Properties predicted by machine learning for possibly hypothetical materials (not first-principles results)

| Crystal | Functional | Remark | Valence offset (film less substrate) [eV] |
|---|---|---|---|
| Pnnm RuSb2(010) on Pnma Sr3GeO(010), fit 4 | ML-r²SCAN+rVV10 with HSE06 band edges | - | -0.59 |
| cubic Li2S(110) on top of cubic Si(110), coincidence cell 2 | ML-r²SCAN+rVV10 with HSE06 band edges | - | -2.75 |
| cubic PbSe(100) on top of tetragonal ScVO4(100) | ML-r²SCAN+rVV10 with HSE06 band edges | - | 3.86 |
| chalcopyrite CaGeN2(001) on top of tetragonal CuInSe2(101) | ML-r²SCAN+rVV10 with HSE06 band edges | - | -0.88 |
| orthorhombic BaMgF4(010) on top of trigonal Pr2O2S(0001) | ML-r²SCAN+rVV10 with HSE06 band edges | 4f levels left out | -4.52 |
| cubic BeS(111)B on top of wurtz-stannite AgCd2GaS4(110) | ML-r²SCAN+rVV10 with HSE06 band edges | - | -0.18 |
| rhombohedral RbSmS2(10-14) on top of olivine-type BeAl2O4(100) | ML-r²SCAN+rVV10 with HSE06 band edges | 4f levels left out | 1.55 |
| monoclinic Zn3Mo2O9(001) on top of rhombohedral YOF(0001), coincidence cell 3 | ML-r²SCAN+rVV10 with HSE06 band edges | - | 0.29 |